Crystal; Space group; Theory; Remark; Highest-frequency Γ mode without LO–TO splitting [1/cm]
Sm₂(CeN₂)₃; C2/m; ML-r2SCAN; without LO-TO splitting; 562
MgAl₂SiO₆; C2/m; ML-HSE06; without LO-TO splitting; 963
Co₂Ga₂Sn; P3̄m1; ML-r2SCAN; without LO-TO splitting; 271
NiAg₂SiSeS₃; P1; ML-r2SCAN; without LO-TO splitting; 505
strontium gallate; P2₁/c; ML-r2SCAN; without LO-TO splitting; 785
KVOBr4; C2; ML-r2SCAN; without LO-TO splitting; 772
C₇H₆ClPAg₄; C2/c; ML-r²SCAN+rVV10; without LO-TO splitting; 2995
NaCu(SO₄)F; C2/c; ML-r2SCAN; without LO-TO splitting; 1185
Eu₅Te₂O₁₂; C2/m; ML-PBEsol+U; without LO-TO splitting; 684
CsLaMnSe₃; Cmcm; ML-r²SCAN+rVV10; without LO-TO splitting; 240
InCrBr₃; P2₁/c; ML-r²SCAN+U; without LO-TO splitting; 244
Ga₂Ti₇N₆; C2/m; ML-r2SCAN; without LO-TO splitting; 640
Ba₅Fe₃O₁₂Cl; P6₃; ML-r²SCAN+U; without LO-TO splitting; 824
zinc aluminate; Fd3̄m; ML-r²SCAN+U; without LO-TO splitting; 774
SrB₂C₂; I4/mcm; ML-r2SCAN; without LO-TO splitting; 1237
barium selenate; Cmce; ML-r2SCAN; without LO-TO splitting; 913
CaP₃NOF₁₈; P3; ML-r²SCAN+rVV10; without LO-TO splitting; 1324
SrSO4; I41/a; ML-r2SCAN; without LO-TO splitting; 1135
TeO₂(IO₃)₂; P2₁/c; ML-r2SCAN; without LO-TO splitting; 896
Y₃Ge₂; P4/mbm; ML-r2SCAN; without LO-TO splitting; 210
PrTeCl; P4/nmm; ML-r²SCAN+rVV10; without LO-TO splitting; 220
Cs₃Cu₃ReAg₉S₈; P1̄; ML-r2SCAN; without LO-TO splitting; 387
NaLiCaI₄; Pnma; ML-r2SCAN; without LO-TO splitting; 262
NaV(AsO4)F; C2/c; ML-r2SCAN; without LO-TO splitting; 902